A fitted model's guesses for materials that may not exist (not simulated directly)

ML-r2SCAN meta-GGA run on NiGa deposited on a-ZrO₂ (remark: a learned potential made the glass) finished: unrelaxed work of separation = 0.95 J/m²